Machine-learning estimates, not calculations

We ran ML-estimated HSE06 on Mn occupying one La site as a nearest neighbour of Sn at a site normally held by La in hexagonal La2O3 in P-3m1 and found that its binding energy of the complex formed via Mn_La(-2) + Sn_La(-1) → Mn_La–Sn_La(-3) is 0.21 eV. We ran surrogate HSE06 on one C atom in an interstitial position as a nearest neighbour of an interstitial H atom in zinc-blende GaP and found that its binding energy evaluated at the conduction band's bottom is 0.89 eV. We ran ML-estimated HSE06 on B on the Ga sublattice next to Ta at a site normally held by Ga in wurtzite GaN and found that its energy gain upon B_Ga(0) + Ta_Ga(+2) → B_Ga–Ta_Ga(+2) is 0.24 eV. We ran estimated HSE06 on La substituting for Zr next to Mn in place of one Zr atom in monoclinic ZrO2 and found that its stabilization energy of the pair in La_Zr(0) + Mn_Zr(+2) → La_Zr–Mn_Zr(+2) is 0.5 eV. When the nearest-neighbour configuration of the P-on-C substitution and a single Li interstitial in diamond (C) is calculated with estimated HSE06, the binding energy (positive if they attract) (Fermi level at the valence band's top) is -1.1 eV. We ran ML-HSE06 on As on Se's site next to Cu on W's site in 2H-WSe2 in P63/mmc (remark: shallow levels aren't counted) and found that its -2/-3 level relative to the VBM is 1.41 eV. When S on C's site next to Sb on Si's site in 4H-SiC in P63mc is calculated with ML-HSE06, the energy gain upon S_C(+2) + Sb_Si(+1) → S_C–Sb_Si(+3) is -1.49 eV. We ran ML-estimated HSE06 on a beryllium interstitial paired with a C_i interstitial in MgO in Fm-3m and found that its binding energy associated with Be_i(+2) + C_i(0) → Be_i–C_i(+2) is 0.99 eV. We ran ML-predicted r2SCAN on vacancy-mediated Ag diffusion in GaAs in F-43m (zinc-blende, on Ga's site, paired with a vacancy of Ga, charge -5) and found that its migration enthalpy is 1.95 eV. We ran ML-predicted HSE06 on a complex of a single N interstitial and Mg occupying one Si site at nearest-neighbour separation in α-quartz SiO2 in P3221 and found that its fixed-charge binding energy for Mg_Si(-2) + N_i(0) → Mg_Si–N_i(-2) is 0.44 eV. When B(Cd) diffusing via V(Cd), q = -1 in CdTe (zinc-blende) is calculated with estimated r2SCAN, the hopping barrier for long-range diffusion is 1.79 eV. When Bi on Si's site next to Re on Si's site in c-Si is calculated with ML-HSE06, the binding energy with pair and constituents neutral is 0.85 eV. We ran ML-estimated HSE06 on the Zn-on-Al substitution as a nearest neighbour of a single Na interstitial in wurtzite AlN and found that its pair binding energy at total charge +1 is 0.3 eV. We ran ML-estimated r2SCAN on interstitial Ru, q = +1 in Ge (diamond-cubic) and found that its migration barrier is 0.6 eV. When a nearest-neighbor pair of Sn in place of one Ce atom and Al replacing a Ce atom in ceria (CeO2) is calculated with estimated HSE06 (remark: shallow levels aren't counted), the transition level above valence band (+1/-1) is 0.97 eV. We ran estimated HSE06 on a complex of substitutional potassium on the gallium sublattice and a missing arsenic atom in In0.5Ga0.5As, with In and Ga in alternate (001) planes (the real alloy is mostly random) and found that its fixed-charge binding energy (q = -1) is 1.51 eV. When Al on Ga's site next to Ba on Ga's site in β-Ga2O3 in C2/m is calculated with surrogate HSE06, the fixed-charge binding energy for Al_Ga(0) + Ba_Ga(+1) → Al_Ga–Ba_Ga(+1) is 0.23 eV. We ran ML-r2SCAN on Na hopping via vacancies in CoSi2 in Fm-3m (fluorite-type, on Co's site, paired with a vacancy of Co) and found that its long-range migration barrier is 2.84 eV. When the interstitial Bi atom carrying total charge 0 in Si3N4 (β-phase) is calculated with ML-predicted r2SCAN, the hopping barrier for long-range diffusion is 0.26 eV. When a nearest-neighbor pair of P replacing an O atom and Ca on the In site in bixbyite In2O3 is calculated with ML-HSE06, the defect-pair binding energy for Ca_In(-1) + P_O(+1) → Ca_In–P_O(0) is 0.64 eV. When a single Ta atom replacing Al immediately neighbouring a single C atom replacing Al in sapphire (Al2O3) is calculated with ML-predicted HSE06 (remark: shallow levels aren't counted), the E(-4/-5) − E_VBM is 7.91 eV. We ran ML-predicted HSE06 on Sn_Zn + V_Zn complex in the -2 charge state in ZnTe (zinc-blende) and found that its long-range migration barrier is 1.5 eV. When a nearest-neighbor pair of an extra, interstitial H atom and a Sn_W substitution in 2H-WS2 in P63/mmc is calculated with estimated HSE06, the pair binding energy for a Fermi level at mid-gap is 1.53 eV. We ran ML-estimated HSE06 on C on O's site next to interstitial Co in B4 ZnO (remark: shallow levels aren't counted) and found that its ε(+1/0) measured down from the conduction band edge is 0.47 eV. When vacancy-assisted Zr on B sites (with V_B) in charge state -1 in BAs (zinc-blende) is calculated with surrogate r2SCAN, the migration enthalpy is 3.64 eV. We ran ML-predicted r2SCAN on substitutional Ca on the Ti sublattice diffusing with a Ti vacancy carrying total charge -6 in TiO2 (anatase) and found that its migration barrier is 2.17 eV. When hafnium at an indium site next to a Ti_Zn substitution in crystalline InGaZnO4, with Ga and Zn ordered in rows is calculated with ML-HSE06, the binding energy (positive if they attract) (Hf_In(+1) + Ti_Zn(+2) → Hf_In–Ti_Zn(+3)) is -0.38 eV. We ran estimated HSE06 on Ag on B's site next to Cl on N's site in BN in F-43m and found that its binding energy for Ag_B(0) + Cl_N(+2) → Ag_B–Cl_N(+2) is 1.55 eV. When the +1 state of the Cu interstitial in bixbyite Sc2O3 is calculated with ML-predicted r2SCAN, the migration enthalpy is 0.71 eV. When a vacancy of O next to interstitial Cu in monoclinic HfO2 is calculated with surrogate HSE06, the binding energy of the pair in charge state +3 is 0.26 eV. When the nearest-neighbour pair of an interstitial Cl atom and one Co atom in an interstitial position in bixbyite Y2O3 is calculated with ML-HSE06 (remark: shallow levels aren't counted), the -1/-2 thermodynamic level below the CBM is 0.26 eV. When interstitial Cr diffusion in CaF2 in Fm-3m (fluorite-type, charge +3) is calculated with ML-estimated r2SCAN, the migration energy is 2.17 eV.